This document contains no calculations or measurements, only machine-learned estimates of what each named method would give. Some random noise has been added.

Density functional theory with ML-estimated hybrid DFT (HSE06) puts the E_b (energy released on pairing) for neutral defects for a defect pair of Ti at a substitutional site and the Pd interstitial (Ti(Ge)–Pd(i)) in α-germanium at 1.59 eV.
The binding energy (positive if they attract) (between neutral defects) for an Al substitutional on Si neighboring a Nb substitutional on Si in zincblende Si0.5Ge0.5 (an ordered alloy), according to ML-estimated hybrid DFT (HSE06), is 1.16 eV.
Result for the complex formed by a cadmium-on-germanium substitution and a gold-on-silicon substitution in zinc blende Si0.5Ge0.5 (ordered alloy structure), ML-estimated hybrid DFT (HSE06) level, complex binding energy (> 0 is attractive) for neutral defects: 0.71 eV.
The ML-estimated hybrid DFT (HSE06) result for the pairing energy for neutral pair from neutral constituents (positive means attraction) of a nearest-neighbor Y_Si–S_Ge pair in zinc-blende SiGe (F-43m, No. 216, alloy in an ordered configuration) is 2.75 eV.
For reference, the ML-estimated hybrid DFT (HSE06) binding energy Eb (neutral defects, positive if bound) for the Sr_Si-As_Si associate in zinc-blende SiGe (ordered alloy structure) is 1.5 eV.
